Surrogate-model predictions

compound & space group & system & functional & remark & (-1/-2) level measured from the valence band maximum [eV] \\
\hline
wurtzite AlN & P63mc & nearest-neighbor pair of a lithium interstitial and an aluminum vacancy & ML-HSE06 & shallow levels aren't counted & 2.16 \\